Estimated by a model fitted to DFT

Crystal, Space group, System, Functional, Remark, E(+2/+1) - E_VBM [eV]
cubic boron nitride, -, complex formed by interstitial nickel and interstitial lithium (Ni(i)–Li(i)), estimated HSE06 hybrid DFT, shallow levels aren't counted, 2.14
CaF2, Fm-3m, W on Ca's site next to interstitial F, ML-HSE06 hybrid DFT, shallow levels aren't counted, 0.65